Estimates from a network trained on simulations for possibly hypothetical materials:

| formula | theory | remark | effective work function of the metal on the dielectric [eV] |
|---|---|---|---|
| Mg₃Ni gate on a-Al₂O₃ | ML-r²SCAN | a learned potential made the glass; this method failed a lab check | 3.36 |